Machine-learning estimates, not calculations

Pd(111) on NbB(010) (CrB structure) by estimated r2SCAN+rVV10 (remark: this method has passed no lab check, and failed one on pairs that react) -> reversible work per unit area to separate the interface into two free surfaces 4.94 J m⁻²
Fe(110) in contact with MgO(110) by estimated r2SCAN+rVV10 (remark: this method failed a lab check: a work of adhesion's change between two substrates) -> reversible work per unit area to separate the interface into two free surfaces 2.11 J m⁻²
Nb(110) in contact with Ta-terminated Ta2AlC(0001) by estimated r2SCAN+rVV10 (remark: this method has passed no lab check, and failed one on pairs that react) -> reversible work per unit area to separate the interface into two free surfaces 5.3 J m⁻²
P4/mmm Sr2Nb5O9(001) on P63/mmc Ta2AlC(0001) by estimated r2SCAN+rVV10 -> work per unit area to separate the interface into two free surfaces 2.15 J m⁻²
Fm-3m Pd(111) on C2/m As2Te3(201) by estimated r2SCAN+rVV10 (remark: this method failed a lab check: work of separation) -> work per unit area to separate the interface into two free surfaces 1.98 J m⁻²
Cr(110) deposited on PrSF(001) by estimated r2SCAN+rVV10 (remark: this method failed a lab check: work of separation) -> work per unit area to separate the interface into two free surfaces 1.84 J m⁻²
Pnma Ni2Ge(100) on C2/c LuNbO4(010) by estimated r2SCAN+rVV10 (remark: this method failed a lab check: work of separation) -> work per unit area to separate the interface into two free surfaces 0.96 J m⁻²
Fm-3m TaC(100) on P-3m1 Ge2Sb2Te5(0001) by estimated r2SCAN+rVV10 (remark: this method failed a lab check: work of separation) -> work per unit area to separate the interface into two free surfaces 0.7 J m⁻²
Ni3S2(10-11) deposited on AlSb(100) by estimated r2SCAN+rVV10 (remark: this method failed a lab check: work of separation) -> work per unit area to separate the interface into two free surfaces 1.04 J m⁻²
Pt2Ge(10-10) deposited on Au(111) by estimated r2SCAN+rVV10 -> work per unit area to separate the interface into two free surfaces 2.55 J m⁻²
I4/mcm Hf2Si(211) on Fm-3m RbCl(100) by estimated r2SCAN+rVV10 (remark: this method failed a lab check: work of separation) -> work per unit area to separate the interface into two free surfaces 0.52 J m⁻²
Nb5Si3(100) deposited on Mo3Ga(100) by estimated r2SCAN+rVV10 -> work per unit area to separate the interface into two free surfaces 4.64 J m⁻²
MgO(100) deposited on PrOI(001) by estimated r2SCAN+rVV10 -> work per unit area to separate the interface into two free surfaces 0.24 J m⁻²
ZrPtGe(001) deposited on La2O2S(0001) by estimated r2SCAN+rVV10 (remark: this method failed a lab check: work of separation) -> work per unit area to separate the interface into two free surfaces 1.82 J m⁻²
BaF2(110) deposited on NaHF2(11-20) by estimated r2SCAN+rVV10 -> work per unit area to separate the interface into two free surfaces 0.58 J m⁻²
Fe(110) in contact with NaF(001) by estimated r2SCAN+rVV10 (remark: this method failed a lab check: a work of adhesion's change between two substrates) -> reversible work per unit area to separate the interface into two free surfaces 0.46 J m⁻²
CuAu(101) on SnO2-ended BaSnO3(001) (cubic perovskite structure) by estimated r2SCAN+rVV10 (remark: this method failed a lab check: a work of adhesion's change between two substrates) -> reversible work per unit area to separate the interface into two free surfaces 1.42 J m⁻²
Sn(100) deposited on InGaP2(112) [zincblende (110)] by estimated r2SCAN+rVV10 (remark: this method failed a lab check: work of separation) -> work per unit area to separate the interface into two free surfaces 0.79 J m⁻²
P63/mmc PtSb(10-10) on P-3m1 La2O2S(0001) by estimated r2SCAN+rVV10 (remark: this method failed a lab check: work of separation) -> work per unit area to separate the interface into two free surfaces 0.45 J m⁻²
Ni(001) in contact with C54-structured TiSi2(111) by estimated r2SCAN+rVV10 (remark: this method has passed no lab check, and failed one on pairs that react) -> reversible work per unit area to separate the interface into two free surfaces 4.73 J m⁻²
Cc Cu2GeS3(010) on Pnma GdGaO3(100) by estimated r2SCAN+rVV10 -> work per unit area to separate the interface into two free surfaces 1.27 J m⁻²
In(101) in contact with LaInO3(010) by estimated r2SCAN+rVV10 (remark: this method failed a lab check: a work of adhesion's change between two substrates) -> reversible work per unit area to separate the interface into two free surfaces 1.96 J m⁻²
Fm-3m Ir(111) on P-62m Pd2Si(0001) by estimated r2SCAN+rVV10 -> work per unit area to separate the interface into two free surfaces 4.01 J m⁻²
RuAl(110) in contact with V2C(110) by estimated r2SCAN+rVV10 (remark: this method has passed no lab check, and failed one on pairs that react) -> reversible work per unit area to separate the interface into two free surfaces 4.38 J m⁻²
Fm-3m ZrN(100) on Pm-3m CsPbF3(100) by estimated r2SCAN+rVV10 (remark: this method failed a lab check: work of separation) -> work per unit area to separate the interface into two free surfaces 1.47 J m⁻²
hexagonal NbN(10-10) deposited on Y5Si3(10-10) by estimated r2SCAN+rVV10 -> work per unit area to separate the interface into two free surfaces 2.91 J m⁻²
K(111) deposited on hexagonal ZnS(0001)B by estimated r2SCAN+rVV10 (remark: this method failed a lab check: work of separation) -> work per unit area to separate the interface into two free surfaces 1.05 J m⁻²
Co2FeAl(100) deposited on NbIr(110) by estimated r2SCAN+rVV10 -> work per unit area to separate the interface into two free surfaces 6.13 J m⁻²
P42/nmc HfO2(100) on P2/c ScNbO4(010) by estimated r2SCAN+rVV10 -> work per unit area to separate the interface into two free surfaces 1.65 J m⁻²
P63/mmc RhTe(10-11) on R-3m KDyS2(0001) by estimated r2SCAN+rVV10 (remark: this method failed a lab check: work of separation) -> work per unit area to separate the interface into two free surfaces 0.41 J m⁻²
Zr5Si3(10-10) deposited on SrNb2O6(010) by estimated r2SCAN+rVV10 (remark: this method failed a lab check: work of separation) -> work per unit area to separate the interface into two free surfaces 2.19 J m⁻²
WB(001) deposited on YPd3(110) by estimated r2SCAN+rVV10 -> work per unit area to separate the interface into two free surfaces 3.43 J m⁻²